Estimated by a model fitted to DFT

## cubic YN(100)/cubic RbCl(100) interface
ML-predicted r2SCAN+rVV10 results
ideal work of separation (W_sep): 0.26 J/m^2

## I4/mmm Rb2HgO2(001) on Fd-3m ZnGa2O4(100)
ML-predicted r2SCAN+rVV10 results
ideal work of separation (W_sep): 0.93 J/m^2